hexagonal CaV5 [P6/mmm]
functional: ML-r2SCAN
energy of the lowest plasmon mode: 10.0 eV

tetragonal U2Ti4Co3Ge [I4mm]
functional: ML-r2SCAN
energy of the lowest plasmon mode: 16.2 eV

tetragonal LaAu3Si [P4mm]
functional: ML-r2SCAN
energy of the lowest plasmon mode: 11.7 eV

orthorhombic Y4MgTi6GaPt28 [Pmm2]
functional: ML-r2SCAN
energy of the lowest plasmon mode: 13.1 eV

BaMgZn3 [Cmcm]
functional: ML-r2SCAN
energy of the lowest plasmon mode: 10.0 eV

tetragonal YPtRhTe2 [I-4m2]
functional: ML-r2SCAN
energy of the lowest plasmon mode: 15.9 eV

Ag2Sn [P-1]
functional: ML-r2SCAN
energy of the lowest plasmon mode: 10.2 eV

tetragonal YZr2Co2 [I4/mmm]
functional: ML-r2SCAN
energy of the lowest plasmon mode: 14.2 eV